Surrogate-model predictions for materials that may not exist (not simulated directly).

[ML-r2SCAN meta-GGA] Sc8Zr2La [C2/m]: unscreened plasma frequency = 1.8 eV
[ML-r²SCAN+rVV10] ZrTeS4 (2L) (remark: this method failed a lab check): separation energy per unit area = 0.25 J/m²
[ML-r2SCAN meta-GGA] CaMgGe [R3] (remark: without LO-TO splitting): ω_max(Γ) = 270 cm^-1
[ML-r²SCAN+rVV10] Te49Ge27Se24 glass (remark: a learned potential made the glass): dens. = 5.0 g/cm³